Surrogate-model predictions

Q: What does estimated r2SCAN+rVV10 give for Ir(111) on Mo5Si3(101) (W5Si3 structure) (remark: this method has passed no lab check, and failed one on pairs that react)?
A: The separation work is 5 J/m^2.

Task: estimate the estimated r2SCAN+rVV10 result for a film of hexagonal Ta₂GaC(0001) on 6H SiC(0001)B (remark: this method failed a lab check: work of separation).
Answer: ideal work of separation (W_sep) 5.51 J/m^2

Task: estimate the estimated r2SCAN+rVV10 result for a film of rhombohedral Cs₂O(0001) on trigonal Ge₂As₂Te₅(0001).
Answer: ideal work of separation (W_sep) 0.48 J/m^2

Q: What does estimated r2SCAN+rVV10 give for P4/mmm FeNi(100) on F-43m CdS(100) (remark: this method failed a lab check: work of separation)?
A: The ideal work of separation (W_sep) is 2.01 J/m^2.

Task: estimate the estimated r2SCAN+rVV10 result for a film of orthorhombic FeP₂(010) on orthorhombic SrCaSn(001).
Answer: ideal work of separation (W_sep) 1.49 J/m^2

Task: estimate the estimated r2SCAN+rVV10 result for a film of tetragonal Sn(101) on tetragonal MoSi₂(110).
Answer: ideal work of separation (W_sep) 1.72 J/m^2

Task: estimate the estimated r2SCAN+rVV10 result for a film of cubic YPt₃(110) on trigonal ZrTe₂(0001).
Answer: ideal work of separation (W_sep) 1.65 J/m^2

Task: estimate the estimated r2SCAN+rVV10 result for a film of orthorhombic perovskite KNbO₃(010) on rhombohedral AlF₃(101̄4).
Answer: ideal work of separation (W_sep) 1.43 J/m^2